Machine-learning estimates, not calculations

Calculations on CdS(110) (F-43m) deposited on GaAs(100) (F-43m) with estimated r2SCAN+rVV10 yield a work of separation of 0.9 J/m².
With estimated r2SCAN+rVV10, we obtain for ThGe(100) (Fm-3m) deposited on LuMg(100) (Pm-3m) a work of separation of 2.19 J/m².
Calculations on Zr3AlN(010) (Cmcm) deposited on Sc2C(0001) (P-3m1) with estimated r2SCAN+rVV10 yield a work of separation of 2.76 J/m².
With estimated r2SCAN+rVV10, we obtain for TaN(100) (Fm-3m) deposited on Ca3WO6(010) (P2_1/c) (remark: this method failed a lab check: work of separation) a work of separation of 2.21 J/m².
Calculations on NiSi2(110) (Fm-3m) deposited on K2O(111) (Fm-3m) with estimated r2SCAN+rVV10 (remark: this method failed a lab check: work of separation) yield a work of separation of 0.63 J/m².
With estimated r2SCAN+rVV10, we obtain for Sr4As2O(110) (I4/mmm) deposited on ZrO2(110) (Fm-3m) a work of separation of 0.76 J/m².
Calculations on PtSn2(111) (Fm-3m) deposited on Ge(110) (Fd-3m) with estimated r2SCAN+rVV10 (remark: this method failed a lab check: work of separation) yield a work of separation of 1.33 J/m².
Calculations on Ti2AlN(0001) (P6_3/mmc) deposited on MgAl2Se4(0001) (R-3m) with estimated r2SCAN+rVV10 (remark: this method failed a lab check: work of separation) yield a work of separation of 1.37 J/m².
Calculations on Fm-3m ErSb(100) on Pnma TiB(101) with estimated r2SCAN+rVV10 yield a work of separation of 2.38 J/m².
With estimated r2SCAN+rVV10, we obtain for R-3m CdCl2(0001) on R-3m RbErO2(10-14) a work of separation of 0.35 J/m².
With estimated r2SCAN+rVV10, we obtain for P4/mmm FePd(001) on C2/m TaAs2(10-1) a work of separation of 2.76 J/m².
With estimated r2SCAN+rVV10, we obtain for Ag(100) (Fm-3m) deposited on ZnSe(110) (F-43m) (remark: this method failed a lab check: work of separation) a work of separation of 0.78 J/m².
With estimated r2SCAN+rVV10, we obtain for W(110) on LaGaO3(100) (orthorhombic perovskite structure) (remark: this method failed a lab check: a work of adhesion's change between two substrates) a work of separation of 2.39 J/m².
With estimated r2SCAN+rVV10, we obtain for ZrAl3(101) (I4/mmm) deposited on HfO2(110) (Fm-3m) (remark: this method failed a lab check: work of separation) a work of separation of 1.58 J/m².
Calculations on GaN(110) (F-43m) deposited on CaO(100) (Fm-3m) with estimated r2SCAN+rVV10 yield a work of separation of 0.88 J/m².
With estimated r2SCAN+rVV10, we obtain for TaN(10-11) (P-6m2) deposited on MnF2(100) (P4_2/mnm) (remark: this method failed a lab check: work of separation) a work of separation of 2.25 J/m².
Calculations on Fm-3m Cu(110) on Fm-3m Pb(111) with estimated r2SCAN+rVV10 yield a work of separation of 1.95 J/m².
With estimated r2SCAN+rVV10, we obtain for Ge(100) (Fd-3m) deposited on AgAuF4(100) (I4/mcm) a work of separation of 2.28 J/m².
With estimated r2SCAN+rVV10, we obtain for TiGa3(112) (I4/mmm) deposited on SiGe(110) (F-43m) (remark: this method failed a lab check: work of separation) a work of separation of 2.21 J/m².
With estimated r2SCAN+rVV10, we obtain for TiTc(111) (Pm-3m) deposited on TiRu(111) (Pm-3m) a work of separation of 6.86 J/m².
Calculations on ScGe(111) (Cmcm) deposited on Na(110) (Im-3m) with estimated r2SCAN+rVV10 yield a work of separation of 0.86 J/m².
With estimated r2SCAN+rVV10, we obtain for Pt(111) on top of OsB2(110) (ruthenium diboride structure) (remark: this method has passed no lab check, and failed one on pairs that react) a work of separation of 4.14 J/m².
With estimated r2SCAN+rVV10, we obtain for ZnF2(110) (P4_2/mnm) deposited on BAsO4(100) (I-4) a work of separation of 0.4 J/m².
Calculations on PtAl(110) (P2_13) deposited on NbP(103) (I4_1md) with estimated r2SCAN+rVV10 yield a work of separation of 2.51 J/m².